Compound & Symmetry & Method & Frequency of the most intense IR-active phonon [cm-1] \\
\hline
trigonal InCoTeO6 & P-31c, #163 & ML-r²SCAN & 560 \\
orthorhombic RbYZnTe3 & Cmcm, #63 & ML-r²SCAN+rVV10 and r²SCAN & 118 \\
triclinic Cs2NaZrAt3Cl3 & P-1, #2 & ML-r²SCAN+rVV10 and r²SCAN & 249 \\
orthorhombic BaCuYS3 & Cmcm, #63 & ML-r²SCAN & 189 \\
monoclinic Zr2O(PO4)2 & C2/m, #12 & ML-r²SCAN & 983 \\
monoclinic Rb2Ag2UTe4 & C2/m, #12 & ML-r²SCAN & 117 \\
triclinic In2SiO4(CO3) & P-1, #2 & ML-r²SCAN & 1381 \\
SrB5O7F3 & Cmm2 & ML-r²SCAN & 1142 \\
monoclinic LiHf2N3 & C2/m, #12 & ML-r²SCAN & 218 \\
orthorhombic SrTb2O4 & Pnma, #62 & ML-r²SCAN & 246 \\
rhombohedral Sr6LuAl(BO3)6 & R-3, #148 & ML-r²SCAN & 1235 \\
tetragonal WSnTiO6 & P42nm, #102 & ML-r²SCAN+U and HSE06 & 346 \\
orthorhombic CaTeO3 & Pnnn, #48 & ML-r²SCAN & 652 \\
monoclinic Fe6HF11 & Cm, #8 & ML-r²SCAN+U and HSE06 & 1008 \\
monoclinic MgGaPS & C2/c, #15 & ML-r²SCAN & 343 \\
trigonal PaZrMoO6 & P-3m1, #164 & ML-r²SCAN+U and HSE06 & 348 \\
orthorhombic AcAlO3 & Imma, #74 & ML-r²SCAN & 323 \\
cubic HgZn3Se4 & P-43m, #215 & ML-r²SCAN+rVV10 and r²SCAN & 190 \\
orthorhombic TiW2O6 & Cmmm, #65 & ML-r²SCAN+U and HSE06 & 391 \\
cubic FePt(CN)6 & Fm-3m, #225 & ML-r²SCAN and HSE06 & 1823 \\
HgGa4As4Se & R3m & ML-r²SCAN+rVV10 and r²SCAN & 257 \\
orthorhombic SmAlO3 & Cmcm, #63 & ML-r²SCAN & 635 \\
BaNaAuF6 & C2 & ML-r²SCAN & 515 \\
monoclinic SrCaNi(VO4)2 & C2/c, #15 & ML-r²SCAN+U and HSE06 & 778 \\